Rough figures, taken from calculations and perturbed at random

Calculations on N on P's site next to a vacancy of P in zinc-blende InP [F-43m] with approximate HSE06 yield a complex binding energy (isolated defects minus complex) for EF at the VBM of 0.02 eV.

Calculations on substitutional titanium on the hafnium site adjacent to interstitial oxygen in ferroelectric orthorhombic hafnia with approximate HSE06 (remark: the host may rearrange around O_i(+2)) yield a complex binding energy (isolated defects minus complex) for Ti_{Hf}⁰ + O_{i}⁺² → (Ti_{Hf}–O_{i})⁺² of 0.62 eV.

Calculations on substitutional arsenic on the silicon site adjacent to interstitial carbon in 4H-silicon carbide with approximate HSE06 yield a complex binding energy (isolated defects minus complex) for As_{Si}⁺¹ + C_{i}⁻² → (As_{Si}–C_{i})⁻¹ of 1.77 eV.

Calculations on substitutional lanthanum on the zirconium site adjacent to substitutional yttrium on the hafnium site in HZO (HfZrO4) [#7] (compositionally ordered alloy) with approximate HSE06 yield a complex binding energy (isolated defects minus complex) for La_{Zr}⁻¹ + Y_{Hf}⁻¹ → (La_{Zr}–Y_{Hf})⁻² of -0.23 eV.

With approximate HSE06, we obtain for substitutional oxygen on the nitrogen site adjacent to substitutional scandium on the gallium site in gallium nitride (GaN) a complex binding energy (isolated defects minus complex) for EF at midgap of 0.33 eV.

Calculations on substitutional aluminum on the silicon site adjacent to substitutional boron on the silicon site in alpha-quartz silica with approximate HSE06 (remark: the host may rearrange around Al_Si–B_Si(+1)) yield a complex binding energy (isolated defects minus complex) for Al_{Si}⁰ + B_{Si}⁺¹ → (Al_{Si}–B_{Si})⁺¹ of 1.11 eV.

With approximate HSE06, we obtain for C on N's site next to Li on Al's site in wurtzite AlN [P63mc] (remark: C_N–Li_Al can rearrange into a lower defect) a complex binding energy (isolated defects minus complex) for C_{N}⁰ + Li_{Al}⁻¹ → (C_{N}–Li_{Al})⁻¹ of 0.87 eV.

Calculations on substitutional phosphorus on the germanium site adjacent to substitutional silicon on the germanium site in hexagonal germania with approximate HSE06 yield a complex binding energy (isolated defects minus complex) for neutral pair from neutral constituents of -0.02 eV.